At the ML-HSE06 level, C substituting for As in Be₂SnSiAs₄ in I-4, No. 82 (remark: further charges may be stable) shows a (0/-) defect level above the top of the valence band of 0.04 eV. At the ML-r2SCAN+rVV10 with HSE06 band edges level, the trigonal TiSe₂(0001)/tetragonal GeO₂(100) interface (remark: this method failed a lab check) shows an n-SBH of 0.23 eV. According to ML-r2SCAN, NiSc6Zn in P4/mmm has a free-carrier plasma frequency of 2.17 eV. At the ML-r2SCAN+rVV10 level, C13H14N2O4S2 in P21 shows a CBM effective mass of 7.7 mₑ. At the ML-r2SCAN+U level, Li₄Mn₃Ti₅O₁₆ in Cm, No. 8 shows a CBM effective mass of 5.0 mₑ. At the ML-r2SCAN+rVV10 level, the cubic ScAs(100)/trigonal BaSb₂O₆(11-20) interface (remark: this method failed a lab check) shows an ideal work of separation of 1.52 J m-2. According to ML-r2SCAN, Al alloyed with Ir (T = 400 K) has a Gibbs energy of GB segregation of -0.63 eV. According to ML-HSE06, AcNb2Se2I9 in Pc has a predicted band-gap energy of 1.54 eV. According to ML-r2SCAN, G-phase Zr₆Ni₁₆Si₇ has a free-carrier plasma frequency of 1.96 eV. At the ML-r2SCAN level, a-SiO₂/a-HfO₂ (oxide layer: 75% Ge + 25% Ba) (remark: a learned potential made the glass; this method failed a lab check; the HfO2 is largely crystalline) shows a shift in threshold voltage of -0.517 V. According to ML-HSE06, MoN₂ in P6₄22, No. 181 has an ion-clamped dielectric constant of 11.1. At the ML-r2SCAN level, La₄Al₂Te in C2/m, No. 12 shows a heat of formation of -0.73 eV per atom. At the ML-r2SCAN+rVV10 level, a neutral Te vacancy in K4FeTe3 in P213 (Te-rich) shows an E_f of 3.64 eV. At the ML-r2SCAN+rVV10 level, the hexagonal InN(11-20)/hexagonal WSe₂(0001) interface, lattice match 2 (remark: this method failed a lab check) shows an ideal work of separation of 0.43 J m-2. At the ML-r2SCAN level, MoNiCo in Imm2 shows a predicted band-gap energy of 0.00 eV. At the ML-r2SCAN+rVV10 level, Cs₄NbSbS₃ in R3m, No. 160 shows a bulk modulus B0 of 15.0 GPa. According to ML-r2SCAN with HSE06's shift, amorphous N57Ge27La16 oxynitride with 50% N (remark: a learned potential made the glass; this method failed a lab check) has a predicted Tauc gap energy ET of 4.07 eV. At the ML-r2SCAN level, the (101) facet of LiScO₂ in I4₁/amd, No. 141 shows an ionisation energy of 5.61 eV. According to an ML model of the study of adsorption in HSE06+D4 (starting from r2SCAN's structures), the (123) facet of La₆Si₆Ni₄Pd in Immm, No. 71 has an adsorption energy of hydrogen from HSE06 with the D4 dispersion correction of -0.90 eV. According to ML-r2SCAN, Rh solute in hcp Co at 800 K has a Gibbs energy of GB segregation of -0.18 eV. At the ML-r2SCAN+rVV10 with HSE06 band edges level, Fm-3m Ag(110) on Pc Ag2ZnSiS4(010) (remark: this method failed a lab check) shows an n-SBH of 1.39 eV. At the ML-r2SCAN level, the Al_Nb–Nb_Al double antisite in NbAl₃ in Pm-3m, No. 221 (charge: 0) shows a formation energy of a pair of neighbouring anti-site defects of 2.52 eV. At the ML-HSE06 level, NbV₂S₄ in P2₁/m, No. 11 shows a predicted band-gap energy of 0.04 eV. According to ML-r2SCAN, Ti alloyed with H (T = 850 K) has a Gibbs energy of GB segregation of 0.01 eV.